Estimated by a model fitted to DFT

According to ML-predicted r2SCAN+rVV10, orthorhombic NiSi(111) covered by hexagonal Pt2B(0001) has a work of separation per unit area of 3.6 J/m². According to ML-predicted r2SCAN+rVV10, monoclinic TaAs2(20-1) covered by hexagonal Zn(0001) has a work of separation per unit area of 1.4 J/m². At the ML-predicted r2SCAN+rVV10 level, cubic Mg2Si(110) covered by cubic ScB12(110) (remark: this method failed a lab check: work of separation) shows a work of separation per unit area of 2.5 J/m². According to ML-predicted r2SCAN+rVV10, rhombohedral NaTlO2(10-14) covered by monoclinic TaS3(10-2) (remark: this method failed a lab check: work of separation) has a work of separation per unit area of 0.3 J/m². At the ML-predicted r2SCAN+rVV10 level, cubic CdS(110) covered by orthorhombic YGe3(010) (remark: this method failed a lab check: work of separation) shows a work of separation per unit area of 1.4 J/m². At the ML-predicted r2SCAN+rVV10 level, cubic V3Sb(110) covered by hexagonal Pt2B(0001) shows a work of separation per unit area of 5.1 J/m². At the ML-predicted r2SCAN+rVV10 level, cubic ThP(100) covered by cubic ZrC(100) shows a work of separation per unit area of 1.3 J/m². According to ML-predicted r2SCAN+rVV10, P4/nmm PaAs2(001) on I-42m Cu2CdSnTe4(001) (remark: this method failed a lab check: work of separation) has a work of separation per unit area of 0.7 J/m². According to ML-predicted r2SCAN+rVV10, cubic MgAl2O4(100) covered by cubic TbZn(100) (remark: this method failed a lab check: work of separation) has a work of separation per unit area of 2.7 J/m². According to ML-predicted r2SCAN+rVV10, cubic NiSi2(111) covered by rhombohedral Sb(0001) has a work of separation per unit area of 0.6 J/m². According to ML-predicted r2SCAN+rVV10, C2/m CoGe(110) on I4/mmm La2BiO2(103) has a work of separation per unit area of 1.5 J/m². At the ML-predicted r2SCAN+rVV10 level, monoclinic Pt5Se4(001) covered by hexagonal Ru7B3(11-20) shows a work of separation per unit area of 2.6 J/m².